Machine-learning estimates, not calculations

compound, method, remark, result
R-3 CaPtF6(11-20) on Fm-3m SrS(100), ML-predicted r²SCAN+rVV10, -, work of separation per unit area 0.91 J/m^2
Pm-3m ThRh3(111) on Pm-3m TbHg(110), ML-predicted r²SCAN+rVV10, -, work of separation per unit area 3.11 J/m^2
P63/mmc MnAs(10-10) on Ibam V6Si5(110), ML-predicted r²SCAN+rVV10, -, work of separation per unit area 2.48 J/m^2
Tl(0001) on TiSi-ended Ti5Si3(10−11) (Mn5Si3 structure), ML-predicted r²SCAN+rVV10, "this method has passed no lab check, and failed one on pairs that react", interface separation energy 1.55 J/m^2
Cd (0001)/Si-ended Ti3SiC2 (0001) (312 MAX type) interface, ML-predicted r²SCAN+rVV10, "this method has passed no lab check, and failed one on pairs that react", interface separation energy 1.45 J/m^2
Ruddlesden-Popper Ca3Ti2O7 (100) covered by cubic TaIr3 (100), ML-predicted r²SCAN+rVV10, this method failed a lab check: work of separation, work of separation per unit area 2.92 J/m^2
orthorhombic Ba2ZnBi2 (010) covered by antiperovskite Sr3BiN (100), ML-predicted r²SCAN+rVV10, -, work of separation per unit area 0.81 J/m^2
Cmcm ZrSi2(010) on Fm-3m PaAs(100), ML-predicted r²SCAN+rVV10, -, work of separation per unit area 2.34 J/m^2
Pm-3m CuAu3(111) on Fm-3m RbBr(110), ML-predicted r²SCAN+rVV10, this method failed a lab check: work of separation, work of separation per unit area 0.46 J/m^2
orthorhombic Sr2Sn (001) covered by tetragonal PdHg (101), ML-predicted r²SCAN+rVV10, this method failed a lab check: work of separation, work of separation per unit area 1.45 J/m^2
chalcopyrite AgAlTe2 (110) covered by perovskite GdGaO3 (001), ML-predicted r²SCAN+rVV10, -, work of separation per unit area 0.75 J/m^2
Be (0001)/MoN (10−11) (δ-MoN type) interface, ML-predicted r²SCAN+rVV10, "this method has passed no lab check, and failed one on pairs that react", interface separation energy 3.39 J/m^2
perovskite GdGaO3 (110) covered by hexagonal SrPd5 (0001), ML-predicted r²SCAN+rVV10, this method failed a lab check: work of separation, work of separation per unit area 1.8 J/m^2
rhombohedral Sb (0001) covered by B2 TiTc (111), ML-predicted r²SCAN+rVV10, -, work of separation per unit area 3.4 J/m^2
hexagonal ZnO (10-10) covered by zircon-type YVO4 (110), ML-predicted r²SCAN+rVV10, -, work of separation per unit area 0.93 J/m^2
Ir(001) on RuSi(110) (caesium chloride structure), ML-predicted r²SCAN+rVV10, "this method has passed no lab check, and failed one on pairs that react", interface separation energy 4.71 J/m^2
cubic NaBr (100) covered by cubic SiC2N4 (100), ML-predicted r²SCAN+rVV10, -, work of separation per unit area 0.31 J/m^2
hexagonal MnAs (10-11) covered by tetragonal Hf3Te2 (001), ML-predicted r²SCAN+rVV10, -, work of separation per unit area 0.57 J/m^2
hexagonal Ru (10-11) covered by hexagonal Cr2AlC (0001), ML-predicted r²SCAN+rVV10, -, work of separation per unit area 6.39 J/m^2
I-42d CdSnP2(101) on P42/mnm TiO2(110), ML-predicted r²SCAN+rVV10, -, work of separation per unit area 0.56 J/m^2
AgMg (110)/LiNbO3 (11−20) (lithium niobate type) interface, ML-predicted r²SCAN+rVV10, this method failed a lab check: a work of adhesion's change between two substrates, interface separation energy 1.2 J/m^2
P-3m1 Ta2C(10-10) on P6222 NbSi2(10-10), ML-predicted r²SCAN+rVV10, -, work of separation per unit area 4.84 J/m^2
rhombohedral RbSmSe2 (10-14) covered by tetragonal CuGaS2 (110), ML-predicted r²SCAN+rVV10, -, work of separation per unit area 0.46 J/m^2
tetragonal AgAlSe2 (101) covered by cubic CoAl (111), ML-predicted r²SCAN+rVV10, this method failed a lab check: work of separation, work of separation per unit area 2.08 J/m^2
cubic TaN (100) covered by hexagonal LaGa2 (10-11), ML-predicted r²SCAN+rVV10, -, work of separation per unit area 1.65 J/m^2
orthorhombic Fe3Al2Si4 (010) covered by hexagonal Ti3Se4 (10-10), ML-predicted r²SCAN+rVV10, -, work of separation per unit area 2.05 J/m^2
scheelite-type CaZnF4 (001) covered by L12 VIr3 (100), ML-predicted r²SCAN+rVV10, this method failed a lab check: work of separation, work of separation per unit area 1.79 J/m^2
orthorhombic TlAgTe (001) covered by orthorhombic YSi (010), ML-predicted r²SCAN+rVV10, this method failed a lab check: work of separation, work of separation per unit area 1.42 J/m^2
orthorhombic InVO4 (011) covered by cubic ZnSe (100), ML-predicted r²SCAN+rVV10, -, work of separation per unit area 1.08 J/m^2
cubic Cs2PbCl6 (110) covered by CsCl-type NdZn (110), ML-predicted r²SCAN+rVV10, this method failed a lab check: work of separation, work of separation per unit area 1.89 J/m^2
I4/mmm Pt2Si(101) on P63/mmc Er(10-11), ML-predicted r²SCAN+rVV10, -, work of separation per unit area 3.97 J/m^2
Pm-3m Ca3SnO(110) on P42/mnm SnO2(110), ML-predicted r²SCAN+rVV10, -, work of separation per unit area 2.05 J/m^2